Approximate values: calculated results with some random noise added.

Within approximate r²SCAN, the (+/0) level relative to the valence band maximum for a S_Si-C_i pair in diamond cubic Si (remark: S_Si–C_i(0) can rearrange into a lower defect; S_Si–C_i(0) has rearranged away from the named sites; S_Si–C_i can rearrange into a lower defect) comes to -0.13 eV.
Question: For Lu_Hf in monoclinic HfO2 (P21/c, monoclinic), what is the (0/-) level relative to the valence band maximum in approximate PBE0? Answer: about 1.08 eV.
In the approximate HSE description of Ti_Al in wurtzite AlN, the (0/-) level relative to the valence band maximum is 4.78 eV.
The entry for a Si_N-Ti_Si pair in β-Si3N4 records the approximate r²SCAN (0/2-) level relative to the valence band maximum as 2.92 eV.
Estimated (+/0) level relative to the valence band maximum for a Mg_Zr-Y_Zr pair in m-ZrO2 (remark: the host may rearrange around Mg_Zr–Y_Zr(+1)) (approximate HSE): 0.14 eV.
The (0/-) level relative to the valence band maximum for an Al_Zr-V_O pair in HfZrO4 (Pc, monoclinic, long-range-ordered alloy), according to approximate PBE0, is 5.26 eV.
Approximate PBE0 predicts the (2+/+) level relative to the valence band maximum for a Lu_Hf-Cu_i pair in monoclinic HfO2 (P21/c, monoclinic) to be about 0.88 eV.
